Figure 3. Structure of Ca2UAs2O10, whose ML-estimated volume per atom is 14.26 Å³.